Surrogate-model predictions

{"compound": "tetragonal CuAl₂(110)/hexagonal LaGa₂(0001) junction", "method": "estimated r2SCAN+rVV10", "interfacial work of separation [J/m^2]": 2.27}
{"compound": "anti-ThCr2Si2-type Gd₂BiO₂(001)/tetragonal ZrS(001) junction", "method": "estimated r2SCAN+rVV10", "interfacial work of separation [J/m^2]": 1.66}
{"compound": "tetragonal TaO₂(100)/orthorhombic CrSBr(001) junction", "method": "estimated r2SCAN+rVV10", "remark": "this method failed a lab check: work of separation", "interfacial work of separation [J/m^2]": 0.35}
{"compound": "bcc V(100)/rhombohedral HgIn(10-14) junction", "method": "estimated r2SCAN+rVV10", "interfacial work of separation [J/m^2]": 2.7}
{"compound": "fcc Co(100)/post-perovskite CaPtO₃(110) junction", "method": "estimated r2SCAN+rVV10", "remark": "this method failed a lab check: work of separation", "interfacial work of separation [J/m^2]": 3.64}
{"compound": "Pm-3m NbRh3(100) on Pnma LaScO3(100)", "method": "estimated r2SCAN+rVV10", "remark": "this method failed a lab check: work of separation", "interfacial work of separation [J/m^2]": 2.08}
{"compound": "pyrite-type RuTe₂(110)/chalcopyrite CuInTe₂(110) junction", "method": "estimated r2SCAN+rVV10", "interfacial work of separation [J/m^2]": 0.97}
{"compound": "Fm-3m ZrN(100) on Pm-3m BaSnO3(110)", "method": "estimated r2SCAN+rVV10", "remark": "this method failed a lab check: work of separation", "interfacial work of separation [J/m^2]": 2.77}
{"compound": "cubic Xe(111)/trigonal SrGeTeO₆(11-22) junction", "method": "estimated r2SCAN+rVV10", "interfacial work of separation [J/m^2]": 0.17}
{"compound": "cubic LaTe(100)/rhombohedral CuGaO₂(01-12) junction", "method": "estimated r2SCAN+rVV10", "remark": "this method failed a lab check: work of separation", "interfacial work of separation [J/m^2]": 1.01}
{"compound": "tetragonal ZrSiS(001)/rhombohedral AlF₃(01-12) junction", "method": "estimated r2SCAN+rVV10", "remark": "this method failed a lab check: work of separation", "interfacial work of separation [J/m^2]": 0.45}
{"compound": "antifluorite Ir₂P(111)/hexagonal Nb₃Se₄(10-10) junction", "method": "estimated r2SCAN+rVV10", "interfacial work of separation [J/m^2]": 1.98}
{"compound": "Pd(001) on CoSi2(110) (fluorite structure)", "method": "estimated r2SCAN+rVV10", "remark": "this method has passed no lab check, and failed one on pairs that react", "interfacial work of separation [J/m^2]": 4.22}
{"compound": "wurtzite-derived Zn₂PN₃(100)/cubic CaF₂(110) junction", "method": "estimated r2SCAN+rVV10", "interfacial work of separation [J/m^2]": 0.84}
{"compound": "Fm-3m Al(111) on Pbcn MgNb2O6(100)", "method": "estimated r2SCAN+rVV10", "remark": "this method failed a lab check: work of separation", "interfacial work of separation [J/m^2]": 0.93}
{"compound": "rhombohedral LaAlO₃(11-20)/orthorhombic Ca₃SiO(001) junction", "method": "estimated r2SCAN+rVV10", "interfacial work of separation [J/m^2]": 1.03}
{"compound": "C2/m MgV2O6(001) on Pnna BiNbO4(110)", "method": "estimated r2SCAN+rVV10", "interfacial work of separation [J/m^2]": 1.33}
{"compound": "Pm-3m SrHg(110) on P-6m2 TaN(10-10)", "method": "estimated r2SCAN+rVV10", "interfacial work of separation [J/m^2]": 1.7}
{"compound": "hexagonal Ti(0001)/cubic CsPbF₃(100) junction", "method": "estimated r2SCAN+rVV10", "remark": "this method failed a lab check: work of separation", "interfacial work of separation [J/m^2]": 1.93}
{"compound": "P-3m1 CaCd2P2(10-11) on Pnnm InS(010)", "method": "estimated r2SCAN+rVV10", "interfacial work of separation [J/m^2]": 0.73}
{"compound": "cubic C(100)/rhombohedral ZnTiO₃(10-14) junction", "method": "estimated r2SCAN+rVV10", "interfacial work of separation [J/m^2]": 2.19}
{"compound": "orthorhombic NiSi(011)/cubic TmAu(110) junction", "method": "estimated r2SCAN+rVV10", "interfacial work of separation [J/m^2]": 2.86}
{"compound": "RuB₂(210) covered by V(110)", "method": "estimated r2SCAN+rVV10", "remark": "this method has passed no lab check, and failed one on pairs that react", "interfacial work of separation [J/m^2]": 5.3}
{"compound": "cubic SiGe(110)/tetragonal K₂HgO₂(001) junction", "method": "estimated r2SCAN+rVV10", "interfacial work of separation [J/m^2]": 0.35}
{"compound": "cubic NiMnSb(100)/cubic Ge(110) junction", "method": "estimated r2SCAN+rVV10", "remark": "this method failed a lab check: work of separation", "interfacial work of separation [J/m^2]": 2.52}
{"compound": "rhombohedral Bi₃Se₄(0001)/cubic SrTiO₃(110) junction", "method": "estimated r2SCAN+rVV10", "remark": "this method failed a lab check: work of separation", "interfacial work of separation [J/m^2]": 0.34}
{"compound": "Fd-3m Ge(100) on C2/m Gd3BiO3(100)", "method": "estimated r2SCAN+rVV10", "interfacial work of separation [J/m^2]": 1.48}
{"compound": "K(110) on LaInO3(100) (orthorhombic perovskite structure)", "method": "estimated r2SCAN+rVV10", "remark": "this method failed a lab check: a work of adhesion's change between two substrates", "interfacial work of separation [J/m^2]": 0.9}
{"compound": "orthorhombic V₆Si₅(110)/rhombohedral RbNdS₂(0001) junction", "method": "estimated r2SCAN+rVV10", "remark": "this method failed a lab check: work of separation", "interfacial work of separation [J/m^2]": 0.4}
{"compound": "cubic ScPt₃(100)/monoclinic TaAs₂(20-1) junction", "method": "estimated r2SCAN+rVV10", "interfacial work of separation [J/m^2]": 3.01}
{"compound": "Pm-3m HfIr3(100) on P63/mcm Hf5Al3N(10-10)", "method": "estimated r2SCAN+rVV10", "interfacial work of separation [J/m^2]": 6.1}
{"compound": "B-ended VB₂(0001) covered by Ti(0001)", "method": "estimated r2SCAN+rVV10", "remark": "this method has passed no lab check, and failed one on pairs that react", "interfacial work of separation [J/m^2]": 8.08}